Estimates, from a fitted model

# ML-estimated Debye characteristic temperature [K]; ML-estimated thermal conductivity [W/mK]; ML-estimated formation enthalpy per atom [eV/at.]; ML-estimated melting point T_m [K]
Pd$_6$Cr$_6$C: 334 3.0 -0.13 1500
Ti$_{2.55}$Hf$_{0.45}$N: 447 22 -1.1 2200
TbInNi: 246 13 -0.55 1400
Y$_3$F$_6$Sb$_5$: 256 15 -2.5 1300
HfCTiVZr [Im-3m]: 320 18 -0.52 2000
TbB$_2$N$_2$: 567 30 -1.3 2400
GaSn2: 201 34 -0.05 440
trigonal SrTeRuSe$_6$ [P312]: 198 1.0 -0.60 990
WAu$_2$: 246 33 0.19 1800
YbNi$_2$In$_{20}$: 175 27 -0.15 640